Surrogate-model predictions

surrogate HSE06 run on 3C-SiC (F-43m), Te substituting for Si as a nearest neighbour of the C-on-Si substitution finished: binding energy for C_Si(0) + Te_Si(+2) → C_Si–Te_Si(+2) = 0.12 eV
estimated HSE06 run on monoclinic HfO2, Ti on Hf's site next to interstitial Hf finished: E_B (neutral) = 2.66 eV